Properties predicted by machine learning for possibly hypothetical materials.

At the ML-r²SCAN+rVV10 level, amorphous Ta59Co41 oxide (remark: a learned potential made the glass) shows a tensile modulus of 94 GPa. At the ML-r²SCAN+rVV10 level, amorphous Sr17.1Zr14.4Ta6.5O62 (remark: a learned potential made the glass) shows a tensile modulus of 82 GPa. At the ML-r²SCAN+rVV10 level, amorphous Si13.3B9.4Zr8.4Ge3.8O65.1 (remark: a learned potential made the glass) shows a tensile modulus of 59 GPa. At the ML-r²SCAN+rVV10 level, amorphous Zr8Te36In56 (remark: a learned potential made the glass) shows a tensile modulus of 35 GPa. At the ML-r²SCAN+rVV10 level, amorphous germanium-tellurium-selenium-sulfur (50 at.% Ge, 23 at.% Te, 11 at.% Se and 16 at.% S) (remark: a learned potential made the glass) shows a tensile modulus of 32 GPa. According to ML-r²SCAN+rVV10, amorphous gallium-germanium-antimony (40 at.% Ga, 9 at.% Ge and 51 at.% Sb) (remark: a learned potential made the glass) has a tensile modulus of 52 GPa. At the ML-r²SCAN+rVV10 level, amorphous Si23.7Al12.2O60.9N3.2 (remark: a learned potential made the glass) shows a tensile modulus of 88 GPa. According to ML-DFT-r2SCAN, amorphous nickel-silicon-phosphorus (38 at.% Ni, 22 at.% Si and 40 at.% P) (remark: a learned potential made the glass; the modulus is about 15% above a fully relaxed glass's) has a tensile modulus of 110 GPa. According to ML-r²SCAN+rVV10, amorphous In23Sb13Ge64 (remark: a learned potential made the glass) has a tensile modulus of 60 GPa. According to ML-r²SCAN+rVV10, amorphous Hf21.7Al9.3La4.6O64.3 (remark: a learned potential made the glass) has a tensile modulus of 136 GPa. At the ML-r²SCAN+rVV10 level, amorphous zirconium-boron-nitrogen-hydrogen (38 at.% Zr, 12 at.% B, 11 at.% N and 39 at.% H, mass density 2.413 g cm⁻³) (remark: a learned potential made the glass) shows a tensile modulus of 170 GPa. At the ML-r²SCAN+rVV10 level, amorphous Ti23.8La10.4Si7.5O18.1N40.2 (remark: a learned potential made the glass) shows a tensile modulus of 132 GPa. At the ML-DFT-r2SCAN level, iron-cobalt-tantalum-boron glass (61 at.% Fe, 12 at.% Co, 5 at.% Ta and 22 at.% B) (remark: a learned potential made the glass; the modulus is about 15% above a fully relaxed glass's) shows a tensile modulus of 183 GPa. At the ML-DFT-r2SCAN level, copper-tungsten-zirconium glass (74 at.% Cu, 13 at.% W and 13 at.% Zr) (remark: a learned potential made the glass; the modulus is about 15% above a fully relaxed glass's) shows a tensile modulus of 102 GPa. At the ML-r²SCAN+rVV10 level, tantalum-silicon glass (71 at.% Ta and 29 at.% Si, mass density 1.867 g cm⁻³) (remark: a learned potential made the glass) shows a tensile modulus of 182 GPa. According to ML-r²SCAN+rVV10, amorphous Zn45Sn35Ti20 oxide (remark: a learned potential made the glass) has a tensile modulus of 114 GPa. At the ML-r²SCAN+rVV10 level, amorphous Zr59Te24Ti17 oxide (remark: a learned potential made the glass) shows a tensile modulus of 99 GPa. According to ML-r²SCAN+rVV10, amorphous (Zr0.75Ti0.25)O2 (remark: a learned potential made the glass) has a tensile modulus of 138 GPa. At the ML-r²SCAN+rVV10 level, amorphous Zr74Al17Sc9 oxide (remark: a learned potential made the glass) shows a tensile modulus of 142 GPa. According to ML-DFT-r2SCAN, amorphous Ti64Al28Ni8 (remark: a learned potential made the glass; the modulus is about 15% above a fully relaxed glass's) has a tensile modulus of 115 GPa. At the ML-r²SCAN+rVV10 level, amorphous In16.4W11.6Sn4.2O67.8 (remark: a learned potential made the glass) shows a tensile modulus of 78 GPa. At the ML-r²SCAN+rVV10 level, amorphous Al-doped SiO2 (13 cation % Al) (remark: a learned potential made the glass) shows a tensile modulus of 72 GPa. At the ML-r²SCAN+rVV10 level, amorphous arsenic-tellurium-sulfur (5 at.% As, 44 at.% Te and 51 at.% S) (remark: a learned potential made the glass) shows a tensile modulus of 16 GPa. At the ML-DFT-r2SCAN level, cobalt-iron-niobium-boron glass (54 at.% Co, 27 at.% Fe, 12 at.% Nb and 7 at.% B) (remark: a learned potential made the glass; the modulus is about 15% above a fully relaxed glass's) shows a tensile modulus of 157 GPa. At the ML-r²SCAN+rVV10 level, amorphous In22.6Sn6.9W3.6Ga3.3O63.6 (remark: a learned potential made the glass) shows a tensile modulus of 105 GPa. At the ML-DFT-r2SCAN level, iron-tantalum-boron glass (70 at.% Fe, 11 at.% Ta and 19 at.% B) (remark: a learned potential made the glass; the modulus is about 15% above a fully relaxed glass's) shows a tensile modulus of 173 GPa. According to ML-r²SCAN+rVV10, amorphous germanium-arsenic-selenium-sulfur (39 at.% Ge, 19 at.% As, 14 at.% Se and 28 at.% S) (remark: a learned potential made the glass) has a tensile modulus of 32 GPa. According to ML-r²SCAN+rVV10, amorphous Sn25.5Te6.5Ba2O66 (remark: a learned potential made the glass) has a tensile modulus of 97 GPa. At the ML-r²SCAN+rVV10 level, amorphous (Ti0.74Zr0.26)O2 (remark: a learned potential made the glass) shows a tensile modulus of 129 GPa. At the ML-r²SCAN+rVV10 level, amorphous germanium-selenium-sulfur (4 at.% Ge, 68 at.% Se and 28 at.% S) (remark: a learned potential made the glass) shows a tensile modulus of 11 GPa. According to ML-r²SCAN+rVV10, amorphous Hf25.3Sr19.1O27.8N27.8 (remark: a learned potential made the glass) has a tensile modulus of 90 GPa. At the ML-DFT-r2SCAN level, copper-titanium glass (71 at.% Cu and 29 at.% Ti) (remark: a learned potential made the glass; the modulus is about 15% above a fully relaxed glass's) shows a tensile modulus of 99 GPa.